ML-DD-RSH-CAM predicts that an O self-interstitial in CsNaO in I4/mmm (remark: further charges may be stable) has a transition level above valence band (0/-1) of 3.34 eV.
ML-r2SCAN+rVV10 predicts that the Zn₄Se₃Cl₂(112) surface in I4̄m2 has an ionization energy of 6.46 eV.
ML-HSE06+SOC predicts that the Ga₀.₄₃₇₅In₀.₅₆₂₅As–In₀.₃₇₅Al₀.₂₅Ga₀.₃₇₅Sb heterointerface grown on GaAs(001) (remark: this method failed a lab check) has an electron barrier from the first layer into the second of 0.45 eV.
ML-r2SCAN predicts that amorphous B46N30H16Si8 at 1.953 g/cm³ (remark: a learned potential made the glass) has a static dielectric constant of 6.82.